Machine-learning estimates, not calculations

Compound & Space group & System & Functional & Result \\
\hline
HfO2 & Pca21 & interstitial F next to interstitial H & estimated HSE06 & energy lowering upon pairing, F_i(0) + H_i(+1) → F_i–H_i(+1) 0.2 eV \\
anatase TiO2 & I41/amd & Ge on Ti's site next to In on Ti's site & ML-estimated HSE06 & binding energy (positive if they attract) (Ge_Ti(0) + In_Ti(-1) → Ge_Ti–In_Ti(-1)) 0.04 eV \\
wurtzite AlN & P63mc & Mn at a site normally held by Al as a nearest neighbour of a vacancy on the N sublattice & estimated HSE06 & pair binding energy (Mn_Al(+1) + v_N(+2) → Mn_Al–v_N(+3)) 0.35 eV \\
wurtzite GaN & - & complex of a single Cd atom replacing Ga and the Hf_Ga substitutional defect at nearest-neighbour separation & ML-estimated HSE06 & reaction energy gain for Cd_Ga(0) + Hf_Ga(+1) → Cd_Ga–Hf_Ga(+1) 0.17 eV \\
diamond cubic Si & Fd-3m & nearest-neighbour pair of substitutional Zn on the Si site and Mn at an interstitial site & surrogate HSE06 & binding energy (positive if they attract) (Zn_Si(-1) + Mn_i(+2) → Zn_Si–Mn_i(+1)) 2.03 eV \\
HfSiO4 & I41/amd & first-neighbour pair formed by the C-on-Hf substitution and W substituting for Hf & ML-HSE06 & binding energy for C_Hf(0) + W_Hf(0) → C_Hf–W_Hf(0) 0.62 eV \\
3C-SiC & - & substitutional In on the C site adjacent to one In atom in place of a host C atom & surrogate HSE06 & fixed-charge binding energy for In_C(+1) + In_C(+1) → In_C–In_C(+2) 0.85 eV \\
m-ZrO2 & - & nearest-neighbor pair of substitutional La on the Zr sublattice and a Ba atom occupying a Zr site & estimated HSE06 & binding energy evaluated at mid-gap -0.09 eV \\
α-SnO & - & first-neighbour pair formed by the C_Sn substitutional defect and the K_i defect & ML-estimated HSE06 & pair binding energy at total charge +1 0.62 eV \\
wurtzite BeO & - & P on O's site next to interstitial Fe & estimated HSE06 & binding energy of the pair in charge state +1 3.11 eV \\
In0.5Ga0.5As, with In and Ga in alternate (001) planes (the real alloy is mostly random) & - & Ca_Ga-Cl_i complex & surrogate HSE06 & pair binding energy at total charge 0 0.69 eV \\
alpha-CaF2 & - & Ag_Ca-C_i pair & surrogate HSE06 & pair binding energy at total charge +3 3.08 eV \\
zinc-blende CdTe & - & iodine at a tellurium site paired with indium in place of one cadmium atom & ML-estimated HSE06 & neutral binding energy -0.05 eV \\
β-Ga2O3 & - & complex of substitutional selenium on the oxygen sublattice and tin at a gallium site & ML-estimated HSE06 & binding energy (positive if they attract) (Se_O(+4) + Sn_Ga(+1) → Se_O–Sn_Ga(+5)) -1.69 eV \\
zinc-blende GaSb & - & Be substituting for Ga next to a Ni_i interstitial & ML-estimated HSE06 & pair binding energy at total charge -1 0.17 eV \\
diamond-cubic Ge & Fd-3m & Sb_Ge-Li_i complex & estimated HSE06 & binding energy (positive if they attract) (between neutral defects) -0.08 eV \\
cubic BN & - & Be substituting for B paired with Li replacing a B atom & surrogate HSE06 & fixed-charge binding energy for Be_B(-1) + Li_B(-2) → Be_B–Li_B(-3) -1.91 eV \\
alpha-quartz SiO2 & - & S-on-O substitution adjacent to Ba substituting for Si & ML-HSE06 & charge-conserving binding energy for Ba_Si(0) + S_O(0) → Ba_Si–S_O(0) 3.59 eV \\
HfZrO4 & Pc & N_O-S_O complex, an ordered alloy & ML-predicted HSE06 & binding energy (positive if they attract) (N_O(-1) + S_O(0) → N_O–S_O(-1)) 0.11 eV \\
cubic BAs & - & complex of hafnium substituting for boron and a chlorine atom at an interstitial site & ML-estimated HSE06 & binding energy of the neutral pair 1.71 eV \\
InGaZnO4 & P2/m & Cd on Ga's site next to In on Zn's site, an ordered alloy & ML-predicted HSE06 & binding energy of the 0 complex 0.42 eV \\
zinc-blende GaAs & - & As monovacancy and the Na interstitial side by side & estimated HSE06 & binding energy of the pair in charge state -1 0.94 eV \\
wurtzite ZnO & - & Te-on-O substitution with Cu on the Zn sublattice as its nearest neighbour & ML-predicted HSE06 & energy released by the reaction Cu_Zn(0) + Te_O(0) → Cu_Zn–Te_O(0) 0.57 eV \\
bixbyite In2O3 & Ia-3 & Cu_In-Na_i pair & ML-HSE06 & equilibrium binding energy at the conduction band's bottom 1.33 eV \\
SiGe, ordered as zinc blende (the real alloy is random) & - & nearest-neighbor pair of interstitial copper and antimony replacing a silicon atom & ML-HSE06 & pair binding energy for a Fermi level at mid-gap -0.25 eV \\
cubic Sc2O3 & Ia-3 & Co_i interstitial beside Nb substituting for Sc & estimated HSE06 & defect-pair binding energy for Nb_Sc(+2) + Co_i(+3) → Nb_Sc–Co_i(+5) -1.31 eV \\
ceria (CeO2) & - & Mg on Ce's site next to interstitial K & ML-predicted HSE06 & association energy for Mg_Ce(-2) + K_i(+1) → Mg_Ce–K_i(-1) 1 eV \\
zinc-blende AlAs & F-43m & Na interstitial as a nearest neighbour of a single F atom replacing As & ML-predicted HSE06 & charge-conserving binding energy for F_As(+2) + Na_i(+1) → F_As–Na_i(+3) -0.49 eV \\
orthorhombic Si2N2O & - & single O vacancy paired with Sn occupying one Si site at nearest-neighbour distance & ML-predicted HSE06 & binding energy of the neutral pair 1.88 eV \\
bixbyite Y2O3 & - & one Na atom in an interstitial position paired with the Ga_O substitutional defect at nearest-neighbour distance & ML-HSE06 & association energy for Ga_O(-1) + Na_i(-1) → Ga_O–Na_i(-2) 0.53 eV \\
bulk 2H-WSe2 & - & C substituting for W paired with a Si_W substitution & surrogate HSE06 & binding energy (positive if they attract) (C_W(0) + Si_W(0) → C_W–Si_W(0)) 0.35 eV \\
bulk 2H-MoS2 & - & P-on-S substitution adjacent to the Fe_i defect & estimated HSE06 & pair binding energy at total charge 0 0.67 eV \\